| Crystal | Space group | Theory | Formation energy from the elements [eV/atom] |
|---|---|---|---|
| Mg₂Sc₂NbN₅ | R3̄m | ML-r2SCAN | -1.57 |
| VS2I2 | P-1 | ML-r2SCAN+rVV10 | -0.60 |
| Y₃Al₆GeSb₂Rh₁₁ | P3̄m1 | ML-r2SCAN | -0.96 |
| Ba₃Ca₄As₃N₂ | Cmmm | ML-r2SCAN | -1.15 |
| Ba₂Nb₂Ga₂Fe₃Co | C2/m | ML-r2SCAN | 0.00 |
| Ti₅W₇O₂₀(NO₄)₈ | P1̄ | ML-r2SCAN+U | -1.64 |
| CaTh(SbO4)(PO4) | Fd-3 | ML-r2SCAN | -2.83 |
| Cs₃NpPt₃Se₁₀ | Cmmm | ML-r2SCAN+rVV10 | -0.92 |
| GeAcAsO₅ | Pmmn | ML-r2SCAN+rVV10 | -2.34 |
| MnTlZnGaS₄ | P1̄ | ML-r2SCAN+rVV10 | -0.83 |
| Cs₂ZnPb | Cmcm | ML-r2SCAN | -0.22 |
| CsSi2As3 | P-3m1 | ML-r2SCAN | -0.26 |
| Mo₃SClF₂₃ | I4mm | ML-r2SCAN | -2.39 |
| U₂V₂O₅Se₂ | I4/mmm | ML-r2SCAN | -2.66 |
| SeBeGa | P6₃/mmc | ML-r2SCAN | -0.31 |
| Sc₂Pd₄GaSn | R3̄m | ML-r2SCAN | -0.87 |
| Sr₃DyMn₂O₈ | Amm2 | ML-r2SCAN | -2.90 |
| K₃Ni₇S₇ | Cm | ML-r2SCAN | -0.69 |
| Lu₁₅InSn₁₆O₅₆ | C2 | ML-r2SCAN | -2.73 |
| ZrGeAs | C2/m | ML-r2SCAN+rVV10 | -0.78 |
| Mg₂Ta₃Ti₃Ge₄Rh₁₀ | Fm3̄m | ML-r2SCAN | -0.67 |
| TaMo₈Te₁₅O₄₈ | P1 | ML-r2SCANh | -1.46 |
| NiZnSeTe | R3m | ML-r2SCAN | -0.38 |
| Cs₂CaThS₄ | P2/m | ML-r2SCAN+rVV10 | -2.08 |
| SrPtW₂SeO₁₂ | R3m | ML-r2SCAN+rVV10 | -1.79 |
| Hf2Co4ZnIn | P-3m1 | ML-r2SCAN | -0.18 |
| TiV₃N₄ | Pc | ML-r2SCAN | -1.46 |
| Th₂AlH₄ | I4/mcm | ML-r2SCAN | -0.51 |
| Zr6CuSi6Te3S4 | Amm2 | ML-r2SCAN | -1.05 |
| HgInSbTe | Cmmm | ML-r2SCAN+rVV10 | -0.12 |
| Ca₂Sn₃O₈ | C2/m | ML-r2SCAN | -2.34 |
| LiMo₃Re₃Se₈ | P1 | ML-r2SCAN+rVV10 | -0.62 |